chromium(III) sulphate [P21/c], Cr–S antisite pair, charge: 0 by ML-r2SCAN+U → site-exchange energy for two neighboring atoms 3.50 eV
ordered GeSe0.5S0.5 [R3m], S–Se antisite pair, charge: 0 by ML-r2SCAN+rVV10 → site-exchange energy for two neighboring atoms -0.15 eV
PbTi(PO4)2 [Fm-3m], P–Pb antisite pair, charge: 0 by ML-r2SCAN → site-exchange energy for two neighboring atoms 6.65 eV
MnPd7As2Te2 [I4/mmm], As–Pd antisite pair, charge: 0 by ML-r2SCAN → site-exchange energy for two neighboring atoms 1.67 eV
BaRaZn2O4 [P212121], Ba–Zn antisite pair, charge: 0 by ML-r2SCAN → site-exchange energy for two neighboring atoms 2.58 eV
WMn4Sb4 [I4/m], Sb and W on each other's sites, charge: 0 by ML-r2SCAN → site-exchange energy for two neighboring atoms 2.55 eV
Y3AlGa2FeRh2 [P4/mmm], Al–Fe antisite pair, charge: 0 by ML-r2SCAN → site-exchange energy for two neighboring atoms 0.55 eV
RbY7Te20 [Cmcm], Y and Te on each other's sites, charge: 0 by ML-r2SCAN+rVV10 → site-exchange energy for two neighboring atoms 2.22 eV
V2CoB3 [Cmcm], V–Co antisite pair, charge: 0 by ML-r2SCAN → site-exchange energy for two neighboring atoms 1.64 eV
ScCoSi2 [Immm], Sc–Co antisite pair, charge: 0 by ML-r2SCAN → site-exchange energy for two neighboring atoms 3.32 eV
AcSbTe3 [Pc], Ac–Sb antisite pair, charge: 0 by ML-r2SCAN+rVV10 → site-exchange energy for two neighboring atoms 0.21 eV
Ba16HfSn7S32 [P1], Sn–Ba antisite pair, charge: 0 by ML-r2SCAN+rVV10 → site-exchange energy for two neighboring atoms 1.87 eV
Li3W4S8 [Cm], Li–W antisite pair, charge: 0 by ML-r2SCAN → site-exchange energy for two neighboring atoms 3.16 eV
PtAg2 [Pa-3], Pt–Ag antisite pair, charge: 0 by ML-r2SCAN → site-exchange energy for two neighboring atoms 0.51 eV
NiPd3 [Pmn21], Ni–Pd antisite pair, charge: 0 by ML-r2SCAN → site-exchange energy for two neighboring atoms 0.10 eV
Na3Pm2ErTe6 [C2/m], Er–Pm antisite pair, charge: 0 by ML-r2SCAN+rVV10 → site-exchange energy for two neighboring atoms -0.04 eV
Pd3AsP3Se2 [Pbcn], Pd–Se antisite pair, charge: 0 by ML-r2SCAN+rVV10 → site-exchange energy for two neighboring atoms 2.01 eV
Hf5Si3 [P63/mcm], Hf and Si on each other's sites, charge: 0 by ML-r2SCAN → site-exchange energy for two neighboring atoms 4.92 eV
SrLuCuSeS2 [Cmcm], Lu–Se antisite pair, charge: 0 by ML-r2SCAN+rVV10 → site-exchange energy for two neighboring atoms 7.82 eV
LiZn2InSe4 [I-42m], Li–Zn antisite pair, charge: 0 by ML-r2SCAN → site-exchange energy for two neighboring atoms 0.30 eV
Na2CoS2 [Ibam], Na–Co antisite pair, charge: 0 by ML-r2SCAN → site-exchange energy for two neighboring atoms 1.60 eV
ordered Mg0.125Zn0.875Te [F-43m], Zn–Mg antisite pair, charge: 0 by ML-r2SCAN+rVV10 → site-exchange energy for two neighboring atoms -0.12 eV
Na3Be12Cu8Ge2P29 [P-1], Na–Be antisite pair, charge: 0 by ML-r2SCAN+rVV10 → site-exchange energy for two neighboring atoms 1.98 eV
LuTiGe [P4/nmm], Lu–Ti antisite pair, charge: 0 by ML-r2SCAN → site-exchange energy for two neighboring atoms 1.61 eV